Within ML-r2SCAN with hybrid band edges, Al0.9Si0.1N1.03 on a gallium nitride substrate (remark: a learned potential made the glass; this method failed a lab check) is found to have a conduction band discontinuity (Al0.9Si0.1N1.03 relative to GaN) of 1.1 eV.

A neutral B vacancy in Mg5B2 in Pmmm (B-rich) was studied in ML-r²SCAN, where its defect formation enthalpy ΔH_f equals 1.4 eV.

Cr(110) on Sn-ended CaSnO3(010) (orthorhombic perovskite structure) was studied in ML-r2SCAN+rVV10 (remark: this method failed a lab check), where its interfacial work of separation equals 3.2 J/m^2.

Within ML-HSE06, In3O3(PO4) in R3m, No. 160 is found to have an optical dielectric constant of 3.3.